Machine-learning estimates, not calculations

ML-predicted r2SCAN+rVV10 predicts that cubic LaPb3(100) on cubic HoHg(100) has a work of separation of 2.12 J/m2. ML-predicted r2SCAN+rVV10 predicts that hexagonal Sc5Si3(10-10) on orthorhombic La3TaO7(001) (remark: this method failed a lab check: work of separation) has a work of separation of 2.14 J/m2. ML-predicted r2SCAN+rVV10 predicts that orthorhombic SrGa2Te4(010) on orthorhombic OsSb2(010) has a work of separation of 0.44 J/m2. ML-predicted r2SCAN+rVV10 predicts that tetragonal SrNb4O6(001) on monoclinic TiO(201) has a work of separation of 1.93 J/m2. ML-predicted r2SCAN+rVV10 gives tetragonal W2B(101) on rhombohedral TlErS2(0001) (remark: this method failed a lab check: work of separation) a work of separation of 0.94 J/m2. ML-predicted r2SCAN+rVV10 predicts that cubic LaSn3(110) on cubic Mg2Sn(110) (remark: this method failed a lab check: work of separation) has a work of separation of 1.3 J/m2. ML-predicted r2SCAN+rVV10 predicts that cubic FeRh(111) on tetragonal IrO2(100) has a work of separation of 4.1 J/m2. ML-predicted r2SCAN+rVV10 gives cubic K2SiF6(110) on hexagonal MoS2(0001) a work of separation of 0.22 J/m2. ML-predicted r2SCAN+rVV10 gives tetragonal In(101) on hexagonal CuS(0001) a work of separation of 1.12 J/m2. ML-predicted r2SCAN+rVV10 predicts that Pnma ZrGe(001) on F-43m AlP(110) (remark: this method failed a lab check: work of separation) has a work of separation of 1.4 J/m2. ML-predicted r2SCAN+rVV10 gives cubic HoHg(100) on cubic ZrB12(100) a work of separation of 3.86 J/m2. ML-predicted r2SCAN+rVV10 predicts that hexagonal ZrTe(10-11) on cubic PbS(110) (remark: this method failed a lab check: work of separation) has a work of separation of 1.56 J/m2.